{"compound": "hexagonal Ge6K3LaPt2", "space_group": "P-6m2", "method": "ML-r²SCAN", "plasma energy [eV]": 3.21}
{"compound": "monoclinic AlAu4In2Sr", "space_group": "Pm", "method": "ML-r²SCAN", "plasma energy [eV]": 5.04}
{"compound": "CuPdF5", "space_group": "C2/c", "method": "ML-r²SCAN+rVV10", "plasma energy [eV]": 1.64}
{"compound": "orthorhombic AuNi5Pd6", "space_group": "Immm", "method": "ML-r²SCAN", "plasma energy [eV]": 5.33}
{"compound": "orthorhombic La2NiY", "space_group": "Pnma", "method": "ML-r²SCAN", "plasma energy [eV]": 1.74}
{"compound": "monoclinic Ca2CuRh", "space_group": "P21/m", "method": "ML-r²SCAN", "plasma energy [eV]": 2.53}
{"compound": "monoclinic AgSr2", "space_group": "C2/m", "method": "ML-r²SCAN", "plasma energy [eV]": 3.08}
{"compound": "W2Al", "space_group": "P-3m1", "method": "ML-r²SCAN", "plasma energy [eV]": 5.83}
{"compound": "Co2RuInC", "space_group": "P4/mmm", "method": "ML-r²SCAN", "plasma energy [eV]": 2.56}
{"compound": "LaIrAl3", "space_group": "I4mm", "method": "ML-r²SCAN", "plasma energy [eV]": 4.52}
{"compound": "orthorhombic Be3Np3P12ThZn9", "space_group": "Amm2", "method": "ML-r²SCAN", "plasma energy [eV]": 0.85}
{"compound": "rhombohedral Au2BiP2", "space_group": "R3m", "method": "ML-r²SCAN", "plasma energy [eV]": 5.04}
{"compound": "Mn6Pd2Co", "space_group": "P21/m", "method": "ML-r²SCAN", "plasma energy [eV]": 2.53}
{"compound": "Hf4PdAg", "space_group": "P4/mmm", "method": "ML-r²SCAN", "plasma energy [eV]": 3.73}
{"compound": "YTiAsO2", "space_group": "Cmcm", "method": "ML-r²SCAN", "plasma energy [eV]": 1.78}
{"compound": "trigonal BiLa9Sb10Y2", "space_group": "P-3m1", "method": "ML-r²SCAN+rVV10", "plasma energy [eV]": 1.10}
{"compound": "rhombohedral Hf5N12Ta3", "space_group": "R-3", "method": "ML-r²SCAN", "plasma energy [eV]": 1.63}
{"compound": "rhombohedral Cu2Ge15La2", "space_group": "R-3m", "method": "ML-r²SCAN", "plasma energy [eV]": 2.95}
{"compound": "La8CuIr5", "space_group": "I-4", "method": "ML-r²SCAN", "plasma energy [eV]": 1.87}
{"compound": "monoclinic Bi5NbY5", "space_group": "C2/m", "method": "ML-r²SCAN", "plasma energy [eV]": 1.75}
{"compound": "orthorhombic CrCuS4V", "space_group": "Imma", "method": "ML-r²SCAN+rVV10", "plasma energy [eV]": 1.51}
{"compound": "hexagonal Ag2AlLa6Mn2Sb", "space_group": "P-62m", "method": "ML-r²SCAN", "plasma energy [eV]": 1.74}
{"compound": "rhombohedral Fe12IrZr3", "space_group": "R3", "method": "ML-r²SCAN", "plasma energy [eV]": 2.78}
{"compound": "cubic NbReTaW", "space_group": "F-43m", "method": "ML-r²SCAN", "plasma energy [eV]": 6.85}
{"compound": "TiVMn", "space_group": "Imma", "method": "ML-r²SCAN", "plasma energy [eV]": 3.31}
{"compound": "Ta3Co3C", "space_group": "Fd-3m", "method": "ML-r²SCAN", "intraband plasma energy at the r2SCAN level [eV]": 2.11}
{"compound": "monoclinic BiNa8Sn2", "space_group": "C2/m", "method": "ML-r²SCAN", "plasma energy [eV]": 2.00}
{"compound": "Li4AsTe4", "space_group": "C2/m", "method": "ML-r²SCAN+rVV10", "plasma energy [eV]": 2.76}
{"compound": "orthorhombic As3BaIr2", "space_group": "Cmcm", "method": "ML-r²SCAN", "plasma energy [eV]": 2.64}
{"compound": "tetragonal AgCaCuGa2", "space_group": "P4/nmm", "method": "ML-r²SCAN", "plasma energy [eV]": 6.00}
{"compound": "monoclinic Ba2In3Pd", "space_group": "Cm", "method": "ML-r²SCAN", "plasma energy [eV]": 2.89}
{"compound": "Pd2RuIr9", "space_group": "P4/mmm", "method": "ML-r²SCAN", "plasma energy [eV]": 6.74}